Estimates for ideal, clean interfaces

Pm-3m NiAl(110) on R-3 Mo3Te4(10-11) by ML-predicted r2SCAN+rVV10 => work of separation 1.1 J/m²
ZrRh3(100) with a Hf5Si3(0001) overlayer by ML-predicted r2SCAN+rVV10 => work of separation 5.5 J/m²
CaZn2As2(10-11) with an Yb(111) overlayer by ML-predicted r2SCAN+rVV10 (remark: this method failed a lab check: work of separation) => work of separation 1.2 J/m²
P6/mmm YbSi2(11-20) on P63/mmc NiAs(10-11) by ML-predicted r2SCAN+rVV10 => work of separation 2.2 J/m²
Ir(111) with an Ir3Ge7(110) overlayer by ML-predicted r2SCAN+rVV10 => work of separation 3.5 J/m²
Fm-3m Rh2P(100) on Im-3m Ir3Ge7(100) by ML-predicted r2SCAN+rVV10 => work of separation 4 J/m²
Cmcm SrSn(111) on Pm-3m YMg(110) by ML-predicted r2SCAN+rVV10 => work of separation 1.6 J/m²
Pb(111) on PtCoO2(11−20) (delafossite structure) by ML-predicted r2SCAN+rVV10 (remark: this method has passed no lab check, and failed one on pairs that react) => work of separation 1.7 J/m²